Output of a DFT surrogate for real and hypothetical materials.

ML-DFT-r2SCAN gives the (100) surface of Ta3Nb2Ru (space group Imma) a work function of 4.57 eV.

ML-r²SCAN+rVV10 with HSE06 band edges predicts that a Re(101̄1)/CuInSe₂(110) stack (remark: this method failed a lab check) has a Schottky barrier to the conduction band of -0.30 eV.